Neither calculated nor measured, every value below is a machine-learned model's estimate of what the named method would find. Some random noise has been added.

Property: pairing energy for neutral pair from neutral constituents (energy released on pairing); system: Pd in an interstitial position neighboring a substitutional Hf atom in Si; surrogate HSE06 value: about 0.44 eV.
Question: For a pair made of a substitutional zirconium dopant and interstitial titanium (Zr_Ge–Ti_i) in diamond-cubic germanium (Fd-3m), what is the binding energy of the complex (positive = bound) for neutral defects in surrogate HSE06? Answer: about 1.9 eV.
Here the interstitial binding energy (relative to the existing neutral cluster and a distant neutral interstitial, positive if bound) for the PV complex in diamond-cubic Ge (Fd-3m) with the S_i defect attached is given by surrogate HSE06 as 3.20 eV.
Next is Cd on Si's site next to interstitial Cl in diamond cubic Si (Fd-3m), where surrogate HSE06 puts the binding energy for neutral pair from neutral constituents (energy released on pairing) at 1.40 eV.
Based on surrogate HSE06, the pair binding energy (neutral defects, energy released on pairing) for an interstitial tungsten atom next to an interstitial zinc atom in zinc blende Si0.5Ge0.5 (F-43m, chemically ordered alloy) is estimated at 0.9 eV.
The predicted binding energy (positive if they attract) (between neutral defects) for a Pt dopant on a Ge site complexed with interstitial H in zinc-blende SiGe (ordered alloy), using surrogate HSE06, is about 1.9 eV.
For Al on Si's site next to Se on Ge's site in zinc-blende SiGe (F-43m, an ordered alloy), the surrogate HSE06 complex binding energy (positive = bound) for neutral defects is 2.1 eV.
With the surrogate HSE06 functional, the complex binding energy for neutral pair from neutral constituents (energy released on pairing) for a Zn substitutional on Ge neighboring H at an interstitial site in zinc-blende Si$_{0.5}$Ge$_{0.5}$ (an ordered alloy) works out to 2.0 eV.
In this work, the binding energy (positive if they attract) (between neutral defects) for Re on Ge's site next to W on Ge's site in diamond-cubic Ge (Fd-3m) at the surrogate HSE06 level is 1.6 eV.
Property: neutral-interstitial binding energy; system: a single Mn interstitial held at a vacancy with three S on neighbouring lattice sites in diamond-cubic germanium; surrogate HSE06 value: about 2.69 eV.
